Estimates, from a fitted model

# ML-estimated band-gap energy [electron-volts]
Lu0.53Yb0.47VO4, 3.64
Mn0.4Pb0.6O2 [P42/mnm], 1.13
K2TiSeO6, 3.07
Na2Cd2Se3, 2.12
AlInS3, 2.85
GeBi6S10, 1.07
Y0.6Lu0.4PO4 [I41/amd], 8.41
In0.67Ga0.33P, 1.75